# Approximate values from a learned model for possibly hypothetical materials (not calculations)

Co2IrGe3 [P63/mmc] was studied in ML-r2SCAN, where its shear modulus equals 79 GPa. Within ML-r2SCAN, Sc₃Be₄B₄ [I4/mmm] is found to have a shear modulus of 117 GPa. Ba₃MgZn₄Te₂Se₆ [Pnma] was studied in ML-r²SCAN+rVV10, where its shear modulus equals 22.4 GPa. Pd6Ag5Sb [Immm] was studied in ML-r2SCAN, where its shear modulus equals 39.5 GPa. MnTeF₄ [Cmmm] was studied in ML-r²SCAN+U, where its shear modulus equals 19.8 GPa. Within ML-r2SCAN, ScSrGaAl [F4̄3m] is found to have a shear modulus of 30.8 GPa. Within ML-r2SCAN, Co2NiPt2 [I4mm] is found to have a shear modulus of 98 GPa. Within ML-r2SCAN, Te₂NiRh₃ [Cmmm] is found to have a shear modulus of 50 GPa. Within ML-r2SCAN, ReTeSCl₄ [I4̄] is found to have a shear modulus of 6.1 GPa. Within ML-r2SCAN, TaGe₂P₄ [R3m] is found to have a shear modulus of 26.3 GPa. TiSiIrPt [C2/m] was studied in ML-r2SCAN, where its shear modulus equals 98 GPa. CuGe₁₅Te₈Se₈ [P1] was studied in ML-r2SCAN, where its shear modulus equals 17.0 GPa.